Neural-network predictions for materials that may not exist (not first-principles results)

- MgHfN2 (I41/amd): ML-r²SCAN shear modulus 159 GPa
- In2TiVO6 (Pbam): ML-r²SCAN shear modulus 75 GPa
- LaSc11Al12N24 (Pm, monoclinic): ML-r²SCAN shear modulus 74 GPa
- KCa3Ir (P2_1, monoclinic): ML-r²SCAN+rVV10 shear modulus 8.0 GPa
- Ti5ZrPt4 (P4/mmm): ML-r²SCAN shear modulus 68 GPa
- MnSbO4 (P2/c, monoclinic): ML-r²SCAN shear modulus 85 GPa
- MnZrSe3 (Pnma, orthorhombic): ML-r²SCAN+rVV10 shear modulus 27.8 GPa
- KY(CO3)2 (C2/c, monoclinic): ML-r²SCAN+rVV10 shear modulus 26.3 GPa
- CuMn2Cr2VS8 (Imm2): ML-r²SCAN shear modulus 36.3 GPa
- BaAu8P4 (I4/m, tetragonal): ML-r²SCAN shear modulus 20.2 GPa
- Sr8Ga4WTeO24 (C2/m, monoclinic): ML-r²SCAN shear modulus 83 GPa
- Mg5Sc5Mn4Cu6 (P4/mmm, tetragonal): ML-PBEsol shear modulus 37.6 GPa
- Y4Co2Sn5 (C2/m, monoclinic): ML-r²SCAN shear modulus 43.5 GPa
- Al3Si (Pm-3m): ML-r²SCAN shear modulus 20.3 GPa
- Tl3GaTe2S (P-1, triclinic): ML-r²SCAN+rVV10 shear modulus 8.0 GPa
- ThCoNiMn2 (Cm, monoclinic): ML-r²SCAN shear modulus 45.1 GPa
- BaLaRuIn2 (P4/mmm, tetragonal): ML-r²SCAN shear modulus 24.4 GPa
- ZnMnTi2O6 (R-3, rhombohedral): ML-r²SCAN+U+rVV10 shear modulus 65 GPa
- Sr12Ni6Si (Im-3, cubic): ML-r²SCAN shear modulus 12.9 GPa
- Li2MgTa2Nb2O8 (P2/m, monoclinic): ML-r²SCAN shear modulus 119 GPa
- Y30ThPoO32 (P-31m): ML-r²SCAN shear modulus 74 GPa
- RaYb2F8 (C2/m, monoclinic): ML-r²SCAN shear modulus 40.6 GPa
- C24H24MnN6O4 (P-1, triclinic): ML-r²SCAN+rVV10 shear modulus 6.7 GPa
- SrZnTe2 (Pmn21): ML-r²SCAN+rVV10 shear modulus 16.3 GPa